| formula | symmetry | theory | result |
|---|---|---|---|
| Sn3CoY5LaSb2 | No. 193 | ML-r²SCAN | ρλ product along the least favorable axis 77 ×10⁻¹⁶ Ω m² |
| RaGeO3 | No. 194 | ML-r2SCANh, of the electrons alone, at long wavelengths | refractive index anisotropy (Δn) 0.07 |